ML-estimated atomic volume of Eu1.9Gd0.1TeO2 at 300 K: 21 Å³
The ML-estimated lattice constant a of SrIr (Pm-3m) is generally given as 4.744 Å.